# Machine-learning estimates for known or invented materials (not calculations)

[ML-r2SCAN] CoRe/a-SiO2 gate stack (remark: a learned potential made the glass; this method failed a lab check): effective work function (EWF) = 4.4 eV
[ML-r2SCAN] NiRe/a-SiO2 gate stack (remark: a learned potential made the glass; this method failed a lab check): effective work function (EWF) = 4.3 eV
[ML-r2SCAN] Zr3Si/a-ZrO2 gate stack (remark: a learned potential made the glass; this method failed a lab check): effective work function (EWF) = 3.7 eV
[ML-r2SCAN] MgTi/a-HfSiO4 gate stack (remark: a learned potential made the glass; this method failed a lab check): effective work function (EWF) = 3.7 eV
[ML-r2SCAN] Sn3Sc/a-SiO2 gate stack (remark: a learned potential made the glass; this method failed a lab check): effective work function (EWF) = 4.0 eV
[ML-r2SCAN] crystalline LaRe/a-ZrO2 gate stack (remark: a learned potential made the glass; this method failed a lab check): effective work function (EWF) = 3.5 eV
[ML-r2SCAN] crystalline CaOsN2/a-Al2O3 gate stack, with 2 interfacial O atoms per nm² (remark: a learned potential made the glass; this method failed a lab check): effective work function (EWF) = 4.2 eV
[ML-r2SCAN] LuIn on amorphous ZrO2 (remark: a learned potential made the glass; this method failed a lab check): effective work function (EWF) = 3.6 eV
[ML-r2SCAN] crystalline HfTi/a-SiO2 gate stack (remark: a learned potential made the glass; this method failed a lab check): effective work function (EWF) = 3.6 eV
[ML-r2SCAN] largely disordered ReTl/a-ZrO2 gate stack (remark: a learned potential made the glass; this method failed a lab check): effective work function (EWF) = 4.0 eV
[ML-r2SCAN] crystalline Zr3TaN4 on amorphous ZrO2 (remark: a learned potential made the glass; this method failed a lab check): effective work function (EWF) = 3.7 eV
[ML-r2SCAN] crystalline Al3Mo on amorphous HfSiO4 (remark: a learned potential made the glass; this method failed a lab check): effective work function (EWF) = 4.0 eV
[ML-r2SCAN] crystalline ZrTaC2/a-HfO2 gate stack, with 2 interfacial O atoms per nm² (remark: a learned potential made the glass; this method failed a lab check): effective work function (EWF) = 5.0 eV
[ML-r2SCAN] crystalline MoWC2 on amorphous Al2O3 (remark: a learned potential made the glass; this method failed a lab check): effective work function (EWF) = 4.2 eV
[ML-r2SCAN] crystalline TaPtC2/a-HfO2 gate stack, with 4.5 interfacial O atoms per nm² (remark: a learned potential made the glass; this method failed a lab check): effective work function (EWF) = 4.3 eV
[ML-r2SCAN] CrIr/a-HfO2 gate stack, with 4.5 interfacial O atoms per nm² (remark: a learned potential made the glass; this method failed a lab check): effective work function (EWF) = 4.8 eV
[ML-r2SCAN] crystalline Pt3ZrN4/a-HfO2 gate stack, with 2 interfacial O atoms per nm² (remark: a learned potential made the glass; this method failed a lab check): effective work function (EWF) = 4.7 eV
[ML-r2SCAN] Be3W/a-HfO2 gate stack (remark: a learned potential made the glass; this method failed a lab check): effective work function (EWF) = 3.7 eV
[ML-r2SCAN] OsSr/a-Al2O3 gate stack, with 7 interfacial O atoms per nm² (remark: a learned potential made the glass; this method failed a lab check): effective work function (EWF) = 3.4 eV
[ML-r2SCAN] Lu3Pt/a-ZrO2 gate stack (remark: a learned potential made the glass; this method failed a lab check): effective work function (EWF) = 3.6 eV
[ML-r2SCAN] Sr3Be/a-Al2O3 gate stack (remark: a learned potential made the glass; this method failed a lab check): effective work function (EWF) = 3.3 eV
[ML-r2SCAN] largely disordered Pb3Ti/a-SiO2 gate stack (remark: a learned potential made the glass; this method failed a lab check): effective work function (EWF) = 3.9 eV
[ML-r2SCAN] AgIr on amorphous Al2O3 (remark: a learned potential made the glass; this method failed a lab check): effective work function (EWF) = 4.2 eV
[ML-r2SCAN] crystalline Hf3TaN4/a-ZrO2 gate stack (remark: a learned potential made the glass; this method failed a lab check): effective work function (EWF) = 4.1 eV